Estimated by a model fitted to DFT

Calculations on Mg on the Zn sublattice paired with the Mn interstitial at nearest-neighbour distance in B4 ZnO with ML-HSE06 yield a binding energy evaluated at the conduction band's bottom of 0.04 eV.

With ML-estimated HSE06, we obtain for the Be_i-K_i pair in α-quartz SiO2 a binding energy with pair and constituents neutral of 0.84 eV.

Calculations on a nearest-neighbor pair of Pt at a Si site and an Al_Si substitution in 4H-SiC with ML-estimated HSE06 yield a binding energy for Al_Si(-1) + Pt_Si(-1) → Al_Si–Pt_Si(-2) of -0.35 eV.

Calculations on the 1NN complex of a single Mo atom replacing Ga with Mo occupying one Ga site in zinc-blende GaAs [F-43m] with ML-predicted HSE06 yield a pair binding energy (Mo_Ga(0) + Mo_Ga(+1) → Mo_Ga–Mo_Ga(+1)) of 0.32 eV.

Calculations on the Na_N–V_N complex in ZrN [Fm-3m] (rock-salt) with ML-r2SCAN yield a migration barrier of 3.5 eV.

Calculations on one O atom in place of a host Ge atom directly beside Be on the Ge sublattice in zinc-blende SiGe [F-43m] (an ordered alloy) with estimated HSE06 (remark: shallow levels aren't counted) yield a transition level above valence band (0/-1) of 0.79 eV.

Calculations on N on Se's site next to Zn on W's site in 2H-WSe2 [P63/mmc] with ML-HSE06 (remark: shallow levels aren't counted) yield an energy of the 0/-1 transition above the valence band top of 0.33 eV.

With estimated HSE06, we obtain for S in place of one Ge atom next to a C_i interstitial in germanium a binding energy at E_F = mid-gap of 2.07 eV.

Calculations on the Pd interstitial [+2] in orthorhombic Si2N2O with ML-estimated r2SCAN yield a diffusion barrier of 0.67 eV.

Calculations on Al on Mg's site next to interstitial Fe in rock-salt MgO with estimated HSE06 (remark: shallow levels aren't counted) yield a +3/+2 charge-state transition energy above the VBM of 2.34 eV.

Calculations on the As_N-S_N pair in wurtzite AlN with ML-HSE06 (remark: shallow levels aren't counted) yield a position of the +1/0 level above the VBM of 5.19 eV.

With ML-predicted HSE06, we obtain for the first-neighbour pair formed by a vacancy on the Ga sublattice and an extra Cu atom between lattice sites in wurtzite GaN a binding energy (attraction positive) for v_Ga(-2) + Cu_i(+1) → v_Ga–Cu_i(-1) of 3.94 eV.